Estimates from a network trained on simulations for known or invented materials (not simulated directly).

crystal; space group; system; theory; remark; result
NaLiCe2S4 (sodium lithium cerium sulfide); Imma, no. 74; (001) slab; ML-r2SCAN+rVV10; -; specific surface energy 0.6 J/m²
Ni2In3/GaN (0001); -; -; ML-r2SCAN with HSE06 band edges; this method failed a lab check; n-type SBH 0.8 eV
Co2Si/4H-SiC (0001); -; -; ML-r2SCAN with HSE06 band edges; this method failed a lab check; n-type SBH 1.4 eV
CsTm2Cu3Se5 (cesium thulium copper selenide); Cmcm, no. 63; -; ML-DFT-r2SCAN; -; ΔHf -1.3 eV atom⁻¹
SnGeTe2; R3m, no. 160; B-on-Ge substitution, growth conditions giving the lowest defect formation energy; ML-r2SCAN+rVV10 with HSE06 band edges; further charges may be stable; formation energy with the Fermi level at midgap 1.6 eV
KMgBr3 (potassium magnesium bromide); Cmc2_1, no. 36; -; ML-r2SCAN+rVV10; -; bulk modulus B0 22 GPa
In0.1875Ga0.8125As0.0625Sb0.9375/InSb on InP(001); -; -; ML-HSE06 + SOC; this method failed a lab check; Ev(first layer) - Ev(second layer) -0.3 eV
SrLaCrO4 (strontium lanthanum chromium oxide); I4mm, no. 107; T = 300 K; ML-r2SCAN+U; -; lattice thermal conductivity without isotope scattering 6 W m⁻¹ K⁻¹